Source of all values: a machine-learned model estimating the named method's output, not calculations or measurements. Some random noise has been added.

ML-predicted HSE06 puts the neutral-pair binding energy (positive when the pair is more stable than its separate neutral parts) for a complex of Cu at a site normally held by W and Br at a site normally held by S at nearest-neighbour separation in monolayer WS2 at 2.44 eV.
The value we adopt for the ML-predicted HSE06 pairwise binding energy of Zn at a site normally held by Al and Pt at a site normally held by Al side by side in rhombohedral LaAlO3 (remark: all defects neutral) is 0.7 eV.
Result for the first-neighbour pair formed by the Ga_Ti substitutional defect and a single Pd interstitial in TiO2 (P42/mnm) (remark: all defects neutral), ML-predicted HSE06 level, defect-pair binding energy: 2.9 eV.
Method: ML-predicted HSE06; property: complex binding energy (sum of the two neutral formation energies minus that of the neutral pair); structure: the Br_O substitutional defect as a nearest neighbour of Sc on the Ga sublattice in Ga2O3 (C2/m); value: 0.5 eV.
This section concerns the nearest-neighbour pair of a single H atom replacing S and an interstitial S atom in ZnS, whose complex binding energy (sum of the two neutral formation energies minus that of the neutral pair) in ML-predicted HSE06 is 3.9 eV.
Evaluating the binding energy for a complex of the Al interstitial and an extra vanadium atom between lattice sites at nearest-neighbour separation in MgO (Fm-3m) (remark: all defects neutral) with ML-predicted HSE06 gives 3.1 eV.
The binding energy (drop in energy from two distant neutral defects to one neutral pair) obtained with ML-predicted HSE06 for a defect pair in WSe2 (P63/mmc) with the Si_W substitutional defect next to the La-on-W substitution is 1.09 eV.
Modelling an interstitial C atom as a nearest neighbour of La occupying one Al site in α-Al2O3 with ML-predicted HSE06, one finds that the complex binding energy (sum of the two neutral formation energies minus that of the neutral pair) is 0.5 eV.
The ML-predicted HSE06 data give the neutral complex binding energy for a complex of an interstitial Na atom and the C_i defect at nearest-neighbour separation in zinc-blende GaAs as 1.4 eV.
